Estimates, from a fitted model

# ML-estimated polycrystalline shear modulus [GPa]; ML-estimated total thermal conductivity [W/(m K)]; ML-estimated modulus of compression [GPa]; ML-estimated energy of formation [eV per atom]
Fe2.925Mn0.081Mg0.069Al1.9Ge2.76Sn0.24O12 [#230]: 82 3.71 174 -2.23
SrMgSi2O6: 67 4.24 104 -3.33
MnPd0.3Ni2.7: 77 54 160 -0.19
SeCl6: 4.75 1.25 8.6 -0.31
Ge0.92Pt3.08: 60 1.79 234 -0.36
AlMo4C3: 115 19.4 247 -0.20
Cr2Ge3 [#116]: 59 3.94 102 -0.09
AgSn: 20.5 55 62 -0.01
CuCa3O4: 69 5.6 115 -2.64
ScOs1.92Ru0.08: 88 12.3 251 -0.34
Zn2Tm3P9O29: 40.5 2.41 76 -2.80
Fe2.48Ti0.52O4: 54 3.62 164 -1.98
BaYAgCu0.7Cr0.3O4.95: 45.7 1.76 100 -2.29
Al0.8Co6.32W0.264Cl0.616: 66 14.7 159 -0.17
MgSnAsSb: 19.3 3.30 48.9 -0.29
Zr2Yb2O7: 92 2.51 182 -3.76